Estimates, from a fitted model

RT ML-estimated C11 of RbB6: 349 gigapascals
RT ML-estimated C11 of AgBr0.25Cl0.75: 66 gigapascals
RT ML-estimated C11 of Be0.1Mg0.9Se: 97 gigapascals
RT ML-estimated C11 of InAsSe4: 32.8 gigapascals
RT ML-estimated C11 of As0.7O0.3: 48.3 gigapascals